Crystal & Theory & Dens. [g cm⁻³] \\
\hline
glassy Ge32As5Se35S28 (at.%) & an ML model of a learned potential & 3.58 \\
glassy SiO2–SrO (77 mol% SiO2, 23 mol% SrO) & an ML model of a learned potential & 2.77 \\